Surrogate-model predictions

We ran ML-predicted HSE06 on a single Ge atom replacing Si immediately neighbouring the Sr_Si substitutional defect in alpha-quartz SiO2 (remark: shallow levels aren't counted) and found that its ε(+1/0) above the valence band maximum is 1.25 eV.
When a complex of a Li atom occupying a Hf site and a H atom at an interstitial site in HfZrO4 (space group Pc) (an ordered alloy) is calculated with ML-HSE06 (remark: shallow levels aren't counted), the transition level above valence band (-2/-4) is 4.69 eV.